Output of a DFT surrogate for real and hypothetical materials (not first-principles results):

1. Ca3Ni8Pd (space group R-3m): ML-r2SCAN modulus of rigidity (G) 53 GPa
2. Hf2Si on CdSe(10-10): ML-r2SCAN interfacial energy 0.22 J/m²
3. Cd$_{4}$Te$_{3}$S (space group Pnma, No. 62): ML-HSEsol static relative permittivity 10.0
4. CaLuCuSe$_{3}$ (space group R$\bar{3}$c, No. 167): ML-r2SCAN+rVV10 (remark: without LO-TO splitting) maximum zone-center phonon frequency (no LO-TO splitting) 217 cm^-1
5. Si2MoO6 (space group C2/c): ML-r2SCAN+U+rVV10, with HSE06's ε∞ static relative permittivity 7.9
6. RhGe2 (space group P-1), (001) surface: an ML model of the study of adsorption in HSE06 (starting from r2SCAN's structures) adsorption energy E$_{ads}$ of Cl at the HSE06 level -0.67 eV
7. Ba$_{2}$GaSi$_{2}$O$_{7}$Cl (space group P4bm, No. 100): ML-HSE06 modulus of rigidity (G) 43.4 GPa
8. CdMg$_{3}$Se$_{4}$ (space group P$\bar{4}$3m, No. 215), neutral V$_\text{Se}$, under selenium-rich conditions: ML-r2SCAN+rVV10 formation enthalpy 3.81 eV